Machine-learning estimates, not calculations

With surrogate r²SCAN+rVV10, we obtain for cubic ZrRu(100) deposited on tetragonal TiSb2(112) a W_sep of 3.49 J/m².
With surrogate r²SCAN+rVV10, we obtain for tetragonal MoSi2(110) deposited on orthorhombic YGe(001) a W_sep of 2.31 J/m².
Calculations on tetragonal Ta4N5(001) deposited on tetragonal BaTiO3(110) with surrogate r²SCAN+rVV10 (remark: this method failed a lab check: work of separation) yield a W_sep of 2.14 J/m².
With surrogate r²SCAN+rVV10, we obtain for tetragonal Ba2HfS4(001) deposited on orthorhombic Ca2Si(001) a W_sep of 0.85 J/m².
Calculations on hexagonal Ta5N6(10-10) deposited on tetragonal KAlF4(001) with surrogate r²SCAN+rVV10 (remark: this method failed a lab check: work of separation) yield a W_sep of 0.85 J/m².
Calculations on tetragonal MoB(001) deposited on tetragonal YB4(001) with surrogate r²SCAN+rVV10 yield a W_sep of 3.16 J/m².
Calculations on D8m W5Si3(101) deposited on cubic ZrRh3(111) with surrogate r²SCAN+rVV10 yield a W_sep of 4.98 J/m².
With surrogate r²SCAN+rVV10, we obtain for trirutile ZnSb2O6(100) deposited on cubic SiC2N4(100) a W_sep of 1.25 J/m².
With surrogate r²SCAN+rVV10, we obtain for a K(110) coating on MgTiO3(10−14) (remark: this method failed a lab check: a work of adhesion's change between two substrates) a W_sep of 0.67 J/m².
With surrogate r²SCAN+rVV10, we obtain for Fm-3m ZrN(100) on Fm-3m Ag(111) a W_sep of 1.73 J/m².
With surrogate r²SCAN+rVV10, we obtain for Fm-3m Pt(100) on Im-3m Fe(110) a W_sep of 5.39 J/m².
Calculations on TaN(11-20) [P-62m] deposited on orthorhombic Sn2S3(001) with surrogate r²SCAN+rVV10 (remark: this method failed a lab check: work of separation) yield a W_sep of 0.41 J/m².
Calculations on orthorhombic TiSi(110) deposited on sillenite-type Bi12SiO20(110) with surrogate r²SCAN+rVV10 (remark: this method failed a lab check: work of separation) yield a W_sep of 1.84 J/m².
Calculations on orthorhombic Pt3Ge2(101) deposited on monoclinic LuNbO4(010) with surrogate r²SCAN+rVV10 (remark: this method failed a lab check: work of separation) yield a W_sep of 0.47 J/m².
With surrogate r²SCAN+rVV10, we obtain for B1 TbTe(100) deposited on tetragonal TiAl(101) a W_sep of 1.49 J/m².
With surrogate r²SCAN+rVV10, we obtain for Cu3Au-type NbIr3(110) deposited on monoclinic TiO(20-1) a W_sep of 4.15 J/m².